Estimates, from a fitted model

For each compound: ML-estimated direct gap E_g^d [eV]; ML-estimated thermal conductivity [W m⁻¹ K⁻¹]
Ba0.17Sr0.83TiO3: 3.7 5.2
EuP3O9: 2.9 3.69
Mg3PdSe4: 1.6 2.19
Y0.97Dy0.03FeO3: 2.4 4.91
GeS0.77Se0.23: 1.5 1.46
K2TeC2 (P-3m1): 3.1 2.56
GeS0.61Se0.39: 1.4 1.42
CsMgSb: 1.4 2.25
Mg2Ru2O7: 0.33 6.4
SrEuCuSe3: 1.4 1.21
S2Pb: 1.5 1.46
Cs2AgBiBr1.7I4.3: 2.1 0.275
CuAsS2: 1.6 1.79
Sr2CaP2: 2.2 2.45
Li6H4O (R-3c): 5.1 5.7
CsSrAsS4: 3.1 0.92
Co(SnP)3: 0.65 4.20
SbS: 1.2 1.44
Ga0.89Fe1.11O3: 2.7 9.2
YWN3: 2.5 7.4
In5LiS8 (Fd-3m): 2.4 2.38
SrYCuSe3 (Cmcm): 2.3 1.42
HoCu2O4: 1.4 3.85
Ba6AlP7O25: 7.3 1.80